# Values estimated by a neural network for real and hypothetical materials (not calculations)

With ML-r2SCAN, we obtain for amorphous Al43Zr29Si28 oxide (remark: a learned potential made the glass) a total dielectric constant (electronic + ionic) of 10.2.
Calculations on SrTi3Au5 intermetallic in Cmcm with ML-r2SCAN yield an estimated band gap of 0.00 eV.
With ML-r2SCAN, we obtain for LaTh2ScB8C4 in R3m an estimated band gap of 0.00 eV.
Calculations on a zinc-blende BN(110)/cubic perovskite RbCaF3(100) stack with ML-r2SCAN+rVV10 with HSE06 band edges yield a hole barrier from BN into RbCaF3 of 3.17 eV.
Calculations on a vacancy-ordered double perovskite Cs2ZrCl6(100)/tetragonal Bi2O2Se(103) stack with ML-r2SCAN+rVV10 with HSE06 band edges yield a hole barrier from Cs2ZrCl6 into Bi2O2Se of -1.78 eV.
Calculations on hexagonal Ho(10-10) covered by orthorhombic Sr2Nb2O7(010) with ML-r2SCAN+rVV10 (remark: this method failed a lab check) yield an ideal work of separation of 2.28 J m⁻².
Calculations on the (102) surface of Hf3Ni4Sb4 in I-42m with ML-RPBE yield a RPBE adsorption energy of H of -0.77 eV.
Calculations on the Al0.0625Ga0.9375As0.5625Sb0.4375/AlAsSb (Sb content 87.5%) interface, coherently strained to (001)-oriented GaAs0.625P0.375 with ML-HSE06 with spin–orbit coupling (remark: this method failed a lab check) yield an electron barrier from Al0.0625Ga0.9375As0.5625Sb0.4375 into AlAs0.125Sb0.875 of -0.34 eV.